Surrogate-model predictions

| compound | functional | remark | work of separation [J/m^2] |
|---|---|---|---|
| Pd₂Si(112̄1)/Rb₂Se(111) junction | ML-predicted r²SCAN+rVV10 | this method failed a lab check: work of separation | 0.53 |
| R32 Ni3Se2(10-11) on P21/c NdSe2(100) | ML-predicted r²SCAN+rVV10 | this method failed a lab check: work of separation | 1.11 |
| Pnma Ni2Si(101) on R-3m TlSbTe2(0001) | ML-predicted r²SCAN+rVV10 | this method failed a lab check: work of separation | 0.86 |
| SrTiO₃(110)/ScAlN₂(010) [wurtzite (10-10)] junction | ML-predicted r²SCAN+rVV10 | - | 1.66 |
| YPd₃(100)/hexagonal BN(0001) junction | ML-predicted r²SCAN+rVV10 | this method failed a lab check: work of separation | 0.66 |
| BeS(110)/InSe(0001) (P6₃/mmc) junction | ML-predicted r²SCAN+rVV10 | - | 0.22 |
| P-3m1 ZrSe2(0001) on C2/m Sc2Si2O7(010) | ML-predicted r²SCAN+rVV10 | - | 0.41 |
| V₂GaC(0001)/CuInS₂(110) junction | ML-predicted r²SCAN+rVV10 | this method failed a lab check: work of separation | 3.1 |
| I4/mmm Pt2Si(100) on Pm-3m ZrRh3(100) | ML-predicted r²SCAN+rVV10 | - | 3.98 |
| Cr(110)/Hf₅Ge₃(101̄1) junction | ML-predicted r²SCAN+rVV10 | - | 3.37 |
| NbB(010) (CrB structure)–Ba(110) interface | ML-predicted r²SCAN+rVV10 | this method has passed no lab check, and failed one on pairs that react | 1.56 |
| Pt₂Si(101)/Rb₂O(111) junction | ML-predicted r²SCAN+rVV10 | this method failed a lab check: work of separation | 0.74 |
| Co₂MnGe(110)/LaCuO₂(112̄0) junction | ML-predicted r²SCAN+rVV10 | this method failed a lab check: work of separation | 1.38 |
| TiB₂(0001)/Co₂Al₉(101) junction | ML-predicted r²SCAN+rVV10 | - | 4.52 |
| La₄Ti₃O₁₂(101̄4)/LiBr(100) junction | ML-predicted r²SCAN+rVV10 | - | 0.51 |
| Au(111)/CoSn(101̄0) junction | ML-predicted r²SCAN+rVV10 | - | 2.62 |
| Nb₃Sn(111)/LaCu₂(0001) junction | ML-predicted r²SCAN+rVV10 | - | 3.67 |
| V₅Si₃(101)/Nb(110) junction | ML-predicted r²SCAN+rVV10 | - | 4.4 |
| ZrB₂(101̄1)/TiRe(111) junction | ML-predicted r²SCAN+rVV10 | - | 4.78 |
| Pm-3m SmRh(110) on Fm-3m Cu(111) | ML-predicted r²SCAN+rVV10 | - | 2.89 |
| HoS(100)/Ta(100) junction | ML-predicted r²SCAN+rVV10 | - | 2.22 |
| P4/mmm NbIr(100) on P63/mmc MoS2(0001) | ML-predicted r²SCAN+rVV10 | this method failed a lab check: work of separation | 1.89 |
| LiO(101̄2)/PbBrF(001) junction | ML-predicted r²SCAN+rVV10 | - | 0.64 |
| cubic La(100)/ZnGeP₂(100) junction | ML-predicted r²SCAN+rVV10 | this method failed a lab check: work of separation | 3.26 |
| RhSi(001) (FeSi structure)–La(001) interface | ML-predicted r²SCAN+rVV10 | this method has passed no lab check, and failed one on pairs that react | 2.93 |
| RbSmSe₂(0001)/As₂S₃(010) junction | ML-predicted r²SCAN+rVV10 | - | 0.32 |
| ZrO₂(101) (tetragonal zirconia structure)–Tl(0001) interface | ML-predicted r²SCAN+rVV10 | this method failed a lab check: a work of adhesion's change between two substrates | 0.49 |
| Nb₃Te(100)/CoPt(001) junction | ML-predicted r²SCAN+rVV10 | - | 4.27 |
| Ru(0001)/Ge(111) junction | ML-predicted r²SCAN+rVV10 | this method failed a lab check: work of separation | 3.14 |
| Co(0001) on CaCO3(10−14) (calcite structure) | ML-predicted r²SCAN+rVV10 | this method failed a lab check: a work of adhesion's change between two substrates | 0.72 |
| SrF₂(111) (fluorite structure)–Cu(111) interface | ML-predicted r²SCAN+rVV10 | this method failed a lab check: a work of adhesion's change between two substrates | 0.45 |
| P63/mmc Sr(0001) on Fd-3m LuRh2(110) | ML-predicted r²SCAN+rVV10 | - | 2.58 |